Estimated by a model fitted to DFT

{"compound": "4H-SiC", "space_group": "P63mc", "system": "Au on C's site next to vanadium (V, which isn't a vacancy) on Si's site", "method": "ML-estimated HSE06 hybrid DFT", "remark": "shallow levels aren't counted", "donor level (+/0) below Ec [eV]": 2.37}
{"compound": "diamond-cubic Ge", "system": "O_Ge substitution next to a phosphorus atom occupying a germanium site", "method": "surrogate HSE06", "remark": "shallow levels aren't counted", "0/-1 thermodynamic level below the CBM [eV]": 0.23}
{"compound": "alpha-Al2O3", "space_group": "R-3c", "system": "C on O's site next to Ni on Al's site", "method": "estimated HSE06", "remark": "shallow levels aren't counted", "+1/-1 thermodynamic level below the CBM [eV]": 4.34}
{"compound": "bromellite (BeO)", "system": "complex of the Ca_Be substitutional defect and the Ba_Be substitutional defect at nearest-neighbour separation", "method": "surrogate HSE06", "remark": "shallow levels aren't counted", "ε(+2/+1) measured down from the conduction band edge [eV]": 8.98}
{"compound": "zinc-blende GaP", "space_group": "F-43m", "system": "one Be atom in place of a host Ga atom and W substituting for Ga on neighbouring sites", "method": "ML-HSE06", "remark": "shallow levels aren't counted", "transition level below conduction band (0/-1) [eV]": 0.48}
{"compound": "rutile GeO2", "system": "Ga on O's site next to Sb on Ge's site", "method": "estimated HSE06", "remark": "shallow levels aren't counted", "CBM-referenced depth of ε(+2/+1) [eV]": 1.92}
{"compound": "anatase TiO2", "system": "Sc_Ti-V_Ti complex", "method": "surrogate HSE06", "remark": "shallow levels aren't counted", "distance of the -1/-5 level below the conduction band [eV]": 1.68}
{"compound": "hexagonal La2O3", "space_group": "P-3m1", "system": "N on O's site next to Ni on La's site", "method": "ML-predicted HSE06", "remark": "shallow levels aren't counted", "transition level below conduction band (-2/-3) [eV]": 1.01}
{"compound": "α-CaF2", "system": "Si on Ca's site next to Zn on Ca's site", "method": "estimated HSE06", "remark": "shallow levels aren't counted", "depth of the +3/+2 level below the CBM [eV]": 8.79}
{"compound": "zircon (ZrSiO4)", "system": "In occupying one Si site with one Zr atom in an interstitial position as its nearest neighbour", "method": "estimated HSE06", "remark": "shallow levels aren't counted", "charge transition level (+2/+1) below the conduction band minimum [eV]": 2.49}
{"compound": "tetragonal SrTiO3", "space_group": "I4/mcm", "system": "C_Sr substitutional defect and In on the Sr sublattice on neighbouring sites", "method": "estimated HSE06", "remark": "shallow levels aren't counted", "+1/-1 thermodynamic level below the CBM [eV]": 0.25}
{"compound": "w-AlN", "system": "nearest-neighbour pair of Ta occupying one Al site and the O_N substitutional defect", "method": "ML-predicted HSE06", "remark": "shallow levels aren't counted", "0/-1 transition level relative to the CBM (downward) [eV]": 0.93}